amorphous N36H35B15Si14 (2.492 g/cc) by ML-r²SCAN (remark: a learned potential made the glass) → static dielectric constant 6.80
amorphous Si75Se25 by an ML model of a learned potential → density 3.48 g/cm³
Ni3Ir on amorphous HfO2 with 2 O/nm² between them by ML-r²SCAN (remark: a learned potential made the glass) → unrelaxed work of separation 2.33 J/m²
TiTa3(PO4)6 [P1, No. 1] by ML-r²SCAN+U → predicted band gap 1.20 eV
amorphous La2O3–Al2O3 (88 mol% La2O3, 12 mol% Al2O3) by ML-r²SCAN with HSE06's shift (remark: a learned potential made the glass; this method failed a lab check) → predicted Tauc gap 5.02 eV
KCa2LaSe4 [P2/m, No. 10] by ML-r²SCAN+rVV10 → hole mass 1.02 m_e
Cu2MgSe2 [P212121, No. 19] by ML-r²SCAN+rVV10 → predicted band gap 0.68 eV
C3H14F5N [P-1] by ML-r²SCAN+rVV10 → mean electron effective mass 0.81 m_e
Ni2Au(0001) (P63/mmc) covered by cubic barium telluride (100) by ML-r²SCAN+rVV10 (remark: this method failed a lab check) → work of separation 1.27 J/m²
TcRhIr2 [Cmcm, No. 63] by ML-r²SCAN → plasma frequency 5.93 eV
Dy2RuCd2 [I4/mmm, No. 139] by ML-r²SCAN → phonon-limited resistivity at 300 K 14.4 μΩ cm
largely disordered AuTi on amorphous ZrO2 with 4.5 O/nm² between them by ML-r²SCAN (remark: a learned potential made the glass; this method failed a lab check) → effective work function 3.92 eV
β-Ga2O3(100)–La3In interface by ML-r²SCAN with HSE06 band edges (remark: this method failed a lab check) → electron barrier 0.06 eV
Bi3TaO7 [P-1, No. 2] by ML-HSE → electronic permittivity 5.39
CoNiZn2(100) slab [I4/mmm, No. 139] by ML-r²SCAN → surface energy 1.83 J/m2
KYGeS4 [P21], at 300 K by ML-r²SCAN+rVV10 → isotopically pure lattice thermal conductivity 1.16 W/(m K)
orthorhombic Si2CN4(100) covered by orthorhombic molybdenum trioxide (100) by ML-r²SCAN+rVV10 (remark: this method failed a lab check) → work of separation 0.72 J/m²
BiNbO4 [I41/a, No. 88], O vacancy by ML-HSE (remark: further charges may be stable) → transition level above valence band (0/-1) 3.52 eV
Ag2CuAsS4 [I-4], at 300 K by ML-r²SCAN+rVV10 → isotopically pure lattice thermal conductivity 0.44 W/(m K)
ZnMgSe (Zn fraction 0.3125)–Al0.5Ga0.5As0.4375P0.5625 heterointerface grown on InP(110) by ML-HSE06 + spin-orbit coupling (remark: this method failed a lab check) → hole barrier from the first layer into the second -1.35 eV
orthorhombic strontium zinc oxide (001) covered by cubic TiTc(100) by ML-r²SCAN+rVV10 (remark: this method failed a lab check) → work of separation 2.61 J/m²
Ti2B3(131) slab [Cmcm, No. 63] by ML-RPBE → adsorption energy of H by RPBE -0.82 eV
Rb4Na2Si6O15 [C2/c, No. 15] by ML-r²SCAN → hole mass 18.9 m_e
Cd2TiO4 [Pbam, No. 55] by ML-r²SCAN → shear modulus 57 GPa